Neural-network predictions for real and hypothetical materials (not calculations)

At the ML-r²SCAN+rVV10 level, Ni11Cr2As2 (P-3m1) shows a shear modulus of elasticity of 80 GPa.